Estimates, from a fitted model

ML-estimated band gap [electronvolts]:
In0.92Ga0.08S: 1.94
Cs2TiAg1.9Cu0.1S4: 2.42
Ce4FeO10Sb2: 1.89
Co2Zr0.02Sn0.98O4: 2.59
As0.9LiMgO4V0.1: 4.43
Ge2Na2Ni3S8: 1.40
Cu4Ge7S16: 1.73
Cs2Cd0.5Hg5.5Se7: 1.20
Sr2Al0.95Ga0.05SbS5: 2.54
ZrSe1.4S0.6: 1.24
Sb2Te1.07Se1.93: 0.38
EuO8RbTe3: 2.37
PtC4H6O6: 3.65
AuCsO12Sn5: 2.95
Ag2GeO3: 1.96
KS4Sb: 2.20
Ho0.6Fe0.4N: 0.84
K3Gd3Mn3Te2Se15: 1.18
Lu3NbS7: 1.58
CGa4: 0.90
Cs2S8Sn2Zn3: 3.00
H3K3O8Ta2: 4.90
CsInSn2Te6: 1.10
Dy2Hf2S7: 1.63
LiV0.15Nb2.85Bi4O12: 2.90
Co0.92Mn0.08V2O6: 1.31
MnCo0.53Ni0.47O3: 1.36
Al2Si2O7: 8.30
Ba1.4Eu0.35GeSe4I0.5: 1.63
As2Cl12MoN: 2.43
Ga3IS4: 2.86
BrCl5Rb2Sn: 3.88